Estimates, from a fitted model

Columns: ML-estimated fundamental gap [eV]; ML-estimated thermal conductivity k [W/(m K)]
Nb2K3AsS11, 2.1, 1.1
V0.0134Ir0.6566S2, 1.6, 10
Sr3Br0.23Cl0.69O0.06Sb, 1.1, 0.64
Sr4Er6TeW2O21, 3.4, 1.1
Li0.25Na0.75Cl, 8.4, 3.3
Si0.96Ge0.04O2, 8.3, 4.9
Ba2As0.76Bi1.24Se5, 1.1, 0.46
P0.4As0.6Ga0.07In0.93, 0.8, 8
KBaAs0.97Sb0.03S4, 2.9, 1.1
LiYS2, 3.6, 3.3
trigonal Al0.08V0.92O2 (P-3m1, No. 164), 0.9, 3.1
YKTe2, 2.4, 2.2
RbSb4BrO6, 3.0, 1.5
Zn3Sc2O5Cl2, 4.4, 3.6
B2F2GeO3, 5.7, 7.8
Ti2Se2O7, 3.4, 2.1
MnMgFe2O6, 1.5, 5.7
Ba0.05Sr0.95Mo6S8, 0.59, 2.3
Cu0.98Mn0.02HgSBr, 1.9, 0.66
SnCu2CaSe4, 1.5, 1.2
Li3GaAs2, 1.5, 4.8
Rb2SCl6, 2.6, 0.8
MgBa2Se3, 3.1, 1.2
GdScSe3, 1.2, 1.2
Ag1.07Cu1.93PS4, 2.4, 0.78
Rb2Mo3S3O16, 3.0, 1.8
K3BiSe0.2O3.8, 2.8, 1.1
Li0.4Na0.6Ti2BiO6, 3.3, 1.5
CuIn0.89Al0.11Se2, 1.1, 3.2
orthorhombic FeNdS3 (Pnma, No. 62), 0.68, 1.6
K3RhCl6, 2.1, 0.9
NiCd5S6, 2.0, 2.0